# ML estimates (not simulated directly)

Calculations on the point defect Cl<sub>O</sub> in monoclinic Ca1 O6 V2 (space group #12) (in the growth regime where the defect forms most readily) with ML-r2SCAN with HSE06 band edges (remark: further charges may be stable) yield a midgap formation energy of 0.48 eV.

With an ML model of the study of a defect (r2SCAN, against HSE06's band edges), we obtain for the point defect H<sub>i</sub> in orthorhombic Ga4 N5 Sc1 (space group #36) (remark: further charges may be stable) a defect formation energy at mid-gap under the most favorable growth conditions of 0.98 eV.

Calculations on Br on O's site in BaSr2MgSi2O8 (space group P-3m1) (in the growth that favours it most) with ML-r2SCAN with HSE06 band edges (remark: further charges may be stable) yield a midgap formation energy of 2.72 eV.

Calculations on the point defect Ge<sub>Bi</sub> in monoclinic Al5 Bi3 S12 (space group #12) (in the growth regime where the defect forms most readily) with ML-r2SCAN with HSE06 band edges (remark: further charges may be stable) yield a midgap formation energy of 0.72 eV.

With ML-r2SCAN with HSE06 band edges, we obtain for the point defect Sr<sub>i</sub> in tetragonal O6 Sc2 Sr3 (space group #139) (in the growth regime where the defect forms most readily) (remark: further charges may be stable) a midgap formation energy of 0.00 eV.

With ML-r2SCAN with HSE06 band edges, we obtain for the point defect Br<sub>O</sub> in hexagonal Al2 Ba1 O4 (space group #173) (in the growth regime where the defect forms most readily) (remark: further charges may be stable) a midgap formation energy of 1.46 eV.

Calculations on As on Se's site in Mg4Te3Se (space group P-4m2) (in the growth that favours it most) with ML-r2SCAN with HSE06 band edges (remark: further charges may be stable) yield a midgap formation energy of 0.56 eV.

Calculations on the point defect Sb<sub>Te</sub> in orthorhombic Cd4 S1 Te3 (space group #25) (in the growth regime where the defect forms most readily) with ML-r2SCAN+rVV10 with HSE06 band edges (remark: further charges may be stable) yield a midgap formation energy of 0.79 eV.

Calculations on the point defect H<sub>i</sub> in triclinic Ge1 P10 (space group #2) (in the growth regime where the defect forms most readily) with ML-r2SCAN+rVV10 with HSE06 band edges (remark: further charges may be stable) yield a midgap formation energy of 1.17 eV.

Calculations on the point defect C<sub>i</sub> in orthorhombic C<sub>2</sub>H<sub>7</sub>IN<sub>6</sub> (space group #33) (in the growth regime where the defect forms most readily) with ML-r2SCAN with HSE06 band edges (remark: further charges may be stable) yield a midgap formation energy of 3.67 eV.

With an ML model of the study of a defect (r2SCAN, against HSE06's band edges), we obtain for Zr on Lu's site in Lu2WO6 (space group P2/c) (remark: further charges may be stable) a defect formation energy at mid-gap under the most favorable growth conditions of -1.21 eV.

With an ML model of the study of a defect (r2SCAN+rVV10, against HSE06's band edges), we obtain for the point defect Ni<sub>As</sub> in rhombohedral As2 Se1 Te2 (space group #166) (remark: further charges may be stable) a defect formation energy at mid-gap under the most favorable growth conditions of 0.66 eV.

With ML-r2SCAN with HSE06 band edges, we obtain for the point defect Vac<sub>Cd</sub> in tetragonal Cd1 O5 Sr4 (space group #119) (in the growth regime where the defect forms most readily) (remark: further charges may be stable) a midgap formation energy of 1.27 eV.

With ML-r2SCAN with HSE06 band edges, we obtain for K on Ba's site in BaMg5As4 (space group P-3m1) (in the growth that favours it most) (remark: further charges may be stable) a midgap formation energy of -0.31 eV.

With ML-r2SCAN with HSE06 band edges, we obtain for the point defect Mg<sub>Ga</sub> in chalcopyrite AgGaTe<sub>2</sub> (in the growth regime where the defect forms most readily) (remark: further charges may be stable) a midgap formation energy of 0.15 eV.

Calculations on the point defect Vac<sub>O</sub> in orthorhombic Br2 O4 Pb3 Po1 (space group #38) (in the growth regime where the defect forms most readily) with ML-r2SCAN with HSE06 band edges (remark: further charges may be stable) yield a midgap formation energy of 0.87 eV.

With ML-r2SCAN+rVV10 with HSE06 band edges, we obtain for Al on S's site in Bi2AsS2 (space group C2/m) (in the growth that favours it most) (remark: further charges may be stable) a midgap formation energy of 2.49 eV.

With ML-r2SCAN with HSE06 band edges, we obtain for the point defect Vac<sub>N</sub> in monoclinic Be1 Li1 N1 (space group #14) (in the growth regime where the defect forms most readily) (remark: further charges may be stable) a midgap formation energy of 0.94 eV.

With an ML model of the study of a defect (r2SCAN, against HSE06's band edges), we obtain for the point defect H<sub>i</sub> in orthorhombic Ag3 S4 Sb1 (space group #31) (remark: further charges may be stable) a defect formation energy at mid-gap under the most favorable growth conditions of 0.96 eV.

Calculations on the point defect N<sub>O</sub> in monoclinic Mg1 O8 Zn7 (space group #8) (in the growth regime where the defect forms most readily) with ML-r2SCAN with HSE06 band edges (remark: further charges may be stable) yield a midgap formation energy of 2.45 eV.

With ML-r2SCAN with HSE06 band edges, we obtain for the point defect Zr<sub>Sn</sub> in monoclinic O4 Sn1 Zr1 (space group #13) (in the growth regime where the defect forms most readily) (remark: further charges may be stable) a midgap formation energy of -0.04 eV.

Calculations on the point defect Vac<sub>O</sub> in monoclinic O9 P2 Se2 (space group #9) (in the growth regime where the defect forms most readily) with ML-r2SCAN with HSE06 band edges (remark: further charges may be stable) yield a midgap formation energy of 1.45 eV.

With ML-r2SCAN+rVV10 with HSE06 band edges, we obtain for the point defect La<sub>Be</sub> in cubic Be1 Te4 Zn3 (space group #215) (in the growth regime where the defect forms most readily) (remark: further charges may be stable) a midgap formation energy of 2.72 eV.

With ML-r2SCAN with HSE06 band edges, we obtain for the point defect Mn<sub>Sn</sub> in zincblende SnSi (in the growth regime where the defect forms most readily) (remark: further charges may be stable) a midgap formation energy of 1.61 eV.

Calculations on Mg on Cd's site in Mg2CdO3 (space group Immm) (in the growth that favours it most) with ML-r2SCAN with HSE06 band edges (remark: further charges may be stable) yield a midgap formation energy of -0.19 eV.

With ML-r2SCAN with HSE06 band edges, we obtain for the point defect F<sub>O</sub> in monoclinic Mg2 O4 Ti1 (space group #5) (in the growth regime where the defect forms most readily) (remark: further charges may be stable) a midgap formation energy of -1.22 eV.

With ML-r2SCAN with HSE06 band edges, we obtain for the point defect Al<sub>S</sub> in wurtz-stannite Ag<sub>2</sub>CdSiS<sub>4</sub> (in the growth regime where the defect forms most readily) (remark: further charges may be stable) a midgap formation energy of 4.18 eV.

With ML-r2SCAN with HSE06 band edges, we obtain for the point defect I<sub>i</sub> in hexagonal I1 K3 Ni2 O9 (space group #194) (in the growth regime where the defect forms most readily) (remark: further charges may be stable) a midgap formation energy of 4.20 eV.

With ML-r2SCAN+rVV10 with HSE06 band edges, we obtain for Se vacancy in La2Se3 (space group R-3m) (in the growth that favours it most) (remark: further charges may be stable) a midgap formation energy of 0.44 eV.

With ML-r2SCAN with HSE06 band edges, we obtain for the point defect Vac<sub>Ba</sub> in trigonal Ba1 Ni2 S4 Sn1 (space group #152) (in the growth regime where the defect forms most readily) (remark: further charges may be stable) a midgap formation energy of 1.07 eV.

Calculations on interstitial C in Ba3Ti2O7 (space group Fmm2) (in the growth that favours it most) with ML-r2SCAN with HSE06 band edges (remark: further charges may be stable) yield a midgap formation energy of 2.28 eV.

With ML-r2SCAN with HSE06 band edges, we obtain for the point defect P<sub>i</sub> in monoclinic In1 O4 P1 (space group #13) (in the growth regime where the defect forms most readily) (remark: further charges may be stable) a midgap formation energy of 3.36 eV.